Rough figures, taken from calculations and perturbed at random

At the approximate hybrid DFT (HSE06) level, the silicon–titanium complex (SiHf–TiHf) in monoclinic hafnium(IV) oxide shows an ε(1-/2-) − E$_{v}$ of 5.18 eV.
At the approximate hybrid DFT (HSE06) level, the tin–lithium complex (Sn$_{\mathrm{Si}}$–Li$_{\mathrm{i}}$) in alpha-quartz silicon(IV) oxide (remark: the host may rearrange around Sn_Si–Li_i(-1)) shows an ε(0/1-) − E$_{v}$ of 4.94 eV.
At the approximate hybrid DFT (HSE06) level, a silicon divacancy (VSi–VSi) in 4H-carborundum (remark: v_Si–v_Si(0) can rearrange into a lower defect; v_Si–v_Si(-1) can rearrange into a lower defect; the host may rearrange around v_Si–v_Si(-1)) shows an ε(0/1-) − E$_{v}$ of 2.19 eV.
According to approximate hybrid DFT (HSE06), the silicon–vacancy complex (SiB–VN) in boron nitride [F$\bar{4}$3m] has an ε(0/1-) − E$_{v}$ of 3.53 eV.
According to approximate hybrid DFT (HSE06), the antimony–carbon complex (Sb$_{\mathrm{Si}}$–C$_{\mathrm{i}}$) in diamond cubic elemental silicon [Fd$\bar{3}$m] has an ε(0/1-) − E$_{v}$ of 0.76 eV.
According to approximate hybrid DFT (HSE06), the gallium–fluorine complex (Ga$_{\mathrm{Zr}}$–F$_{\mathrm{i}}$) in monoclinic zirconium(IV) oxide has an ε(0/2-) − E$_{v}$ of 2.04 eV.
According to approximate hybrid DFT (HSE06), the hafnium–vacancy complex (HfAl–VN) in wurtzite aluminium nitride has an ε(0/1-) − E$_{v}$ of 4.08 eV.
At the approximate hybrid DFT (HSE06) level, the germanium–tin complex (GeGa–SnGa) in beta-gallium sesquioxide (remark: at or just beyond a band edge in HSE06) shows an ε(2+/0) − E$_{v}$ of 4.4 eV.
According to approximate hybrid DFT (HSE06), the carbon–indium complex (CN–InGa) in wurtzite gallium mononitride has an ε(0/1-) − E$_{v}$ of 0.55 eV.
According to approximate hybrid DFT (HSE06), the nitrogen–hydrogen complex (N$_{\mathrm{O}}$–H$_{\mathrm{i}}$) in bixbyite yttrium sesquioxide has an ε(4+/3+) − E$_{v}$ of 0.9 eV.
According to approximate hybrid DFT (HSE06), the phosphorus–phosphorus complex (PSi–PSi) in β-trisilicon tetranitride [P6$_{3}$/m] (remark: some electrons of P_Si–P_Si(-4) may be the host's own; P_Si–P_Si(-4) may not be converged; P_Si–P_Si(-6) may not be converged; some electrons of P_Si–P_Si(-6) may be the host's own) has an ε(4-/6-) − E$_{v}$ of 5.93 eV.
According to approximate hybrid DFT (HSE06), the titanium–vacancy complex (TiHf–VHf) in zircon-type hafnium(IV) silicate (remark: the host may rearrange around Ti_Hf–v_Hf(+1)) has an ε(1+/0) − E$_{v}$ of 1.02 eV.
At the approximate hybrid DFT (HSE06) level, the aluminum–vacancy complex (AlLa–VO) in hexagonal lanthanum sesquioxide shows an ε(2+/1+) − E$_{v}$ of 3.23 eV.
According to approximate hybrid DFT (HSE06), the germanium–zirconium complex (GeAl–ZrAl) in corundum (aluminum(III) oxide) (remark: some electrons of Ge_Al–Zr_Al(-3) may be the host's own) has an ε(2-/3-) − E$_{v}$ of 8.47 eV.